# A fitted model's guesses

ML-r²SCAN predicts that Nb3Au on AlN(0001) has an interface energy of 2.14 J/m². ML-r²SCAN gives PdSn3 on c-BN(001) an interface energy of 4.64 J/m². ML-r²SCAN gives a film of ScPd2Ga on AlN (000-1) an interface energy of 1.42 J/m². ML-r²SCAN predicts that YRh on α-Ga2O3(0001) has an interface energy of -2.36 J/m².